Machine-learning estimates (not first-principles results)

Compound  Symmetry  Functional  Result
Hg0.375Cd0.625Se/In0.25Al0.75Sb on InP(110)  -  ML-HSE06 with spin–orbit coupling  predicted band gap of the first layer 0.67 eV
CsMg2Cl5  I4/mcm  ML-r2SCAN+rVV10 and r2SCAN  electron polaron binding energy 88 meV
La3Mg23Ag4Pt4  P4/mmm  ML-r2SCAN  Pugh's ratio B/G 2.16
V2Fe6Ir  C2/m  ML-r2SCAN  formation energy with SOC -0.14 eV atom⁻¹
Be19GeO2N10  P63/mmc  ML-SCAN  V/N 7.62 A^3/atom
P63/mmc MoS2(0001) on P63mc AlN(11-20)  -  ML-r2SCAN+rVV10 with HSE06 band edges  electron barrier from the substrate into the film -3.33 eV
orthorhombic BaCl2(100)/hexagonal MgMoN2(10-12) stack  -  ML-r2SCAN+rVV10  minimum distance across the interface d_min 2.45 Å
BaSi(AsO4)2  C2/m  ML-HSE06  predicted band gap in the presence of spin-orbit coupling 5.63 eV
trigonal La2O2S(0001)/hexagonal Ru(0001) stack  -  ML-r2SCAN+rVV10  minimum distance across the interface d_min 2.13 Å
PrZr2  P6/mmm  ML-r2SCAN+rVV10  V/N 26.4 A^3/atom
Ca6PdP  C2/m  ML-r2SCAN+rVV10  DOS at E_F 0.592 per eV per atom
LiWSbO6  R3  ML-r2SCAN  bulk modulus 101 GPa
Tm2U12As15N  Cm  ML-r2SCAN  optical dielectric constant (real part, 633 nm) 8.9
IrPd2Fe  P4mm  ML-r2SCAN  reflectivity (650 nm) 71.2 %
Ge11H12N4O8Zn2  P-1  ML-r2SCAN+rVV10  elastic stiffness constant C13 15 GPa
Ni3Ir4O8Cl6  Cmmm  ML-r2SCAN+U+rVV10  ferromagnetic stabilization energy relative to the lowest competing magnetic order -6 meV per magnetic atom
Ti4TaC5  I4/mmm  ML-r2SCAN  cohesive energy per atom 7.46 eV atom⁻¹
In2MnF6  P-3  ML-r2SCAN+U  elastic stiffness constant C33 86 GPa
TiPb3I4O15  P-1  ML-r2SCAN+rVV10 shifted to the HSE06 gap  ideal PCE at 0.5 μm absorber thickness (direct transitions only) 0.3 %
Pd8IrAl2  C2/m  ML-r2SCAN  Drude plasma energy (maximum over directions) 3.71 eV
Sr3Er2O5Cl2  I4/mmm  ML-r2SCAN  longitudinal wave velocity 4.73 km s⁻¹
C2H8Li2N8Te8  C2/c  ML-HSE06  predicted smallest direct gap 1.28 eV
orthorhombic BaH2(100)/tetragonal NdOCl(001) stack  -  ML-r2SCAN+rVV10  minimum distance across the interface d_min 2.59 Å
YNi3Ga4  P4/mmm  ML-r2SCAN  imaginary dielectric function ε_2(633 nm) 11.4
Cu5Mg3  P4/mmm  ML-r2SCAN  interband contribution to ε_2 at 1 eV 9.7
Zn2Ge2AsP3  C2  ML-r2SCAN+rVV10  Young's modulus E 133 GPa
Sr11AuP9  Iba2  ML-r2SCAN+rVV10  minimal lattice thermal conductivity (k_min) 0.592 W/m·K
LaBiO3  R-3  ML-r2SCAN+rVV10  predicted smallest direct gap 3.43 eV
Pr2Sc2B4As3S12  P21  ML-r2SCAN+rVV10 and r2SCAN  E_b (hole polaron) 51 meV
ZnZrN2 (11-20)  P3m1  ML-r2SCAN  direction-averaged surface stress (tensile positive) 0.42 N/m
Mn18Si4Ni3P8  Pmmm  ML-r2SCAN  DOS at E_F 0.443 per eV per atom
CsGa(CO3)2  R-3  ML-r2SCAN shifted to the HSE06 gap  ordinary index n_o at 589 nm (E ⊥ c) 1.70